Neural-network predictions for materials that may not exist (not calculations)

We ran ML-r2SCAN meta-GGA on AsB<sub>6</sub>P<sub>5</sub> in C222 and found that its largest thickness coupling k2 is 0.1 %. When CsTiLaO4 in I-4 is calculated with ML-r2SCAN meta-GGA, the largest thickness coupling k2 is 0.7 %. When Cr<sub>9</sub>Mn<sub>7</sub>O<sub>49</sub>Te<sub>7</sub>Ti<sub>2</sub> in Pmm2 is calculated with ML-r2SCAN+U and HSE06, the largest thickness coupling k2 is 0.4 %. When Ag<sub>3</sub>S<sub>2</sub>SbSe<sub>2</sub> in C2 is calculated with ML-r2SCAN+rVV10 and r2SCAN, the largest thickness coupling k2 is 2.0 %. When AuGd<sub>3</sub>S<sub>7</sub>Si in P6<sub>3</sub> is calculated with ML-r2SCAN and HSE06, the largest thickness coupling k2 is 4.7 %. We ran ML-r2SCAN and HSE06 on Ga<sub>4</sub>NiS<sub>8</sub>Zn in C2 and found that its largest thickness coupling k2 is 0.5 %. We ran ML-r2SCAN meta-GGA on Al<sub>4</sub>EuO<sub>8</sub>Sr in Imm2 and found that its largest thickness coupling k2 is 4.9 %. We ran ML-r2SCAN+rVV10 and r2SCAN on AgB<sub>5</sub>BiS<sub>4</sub>Se<sub>3</sub> in P2<sub>1</sub> and found that its largest thickness coupling k2 is 0.6 %.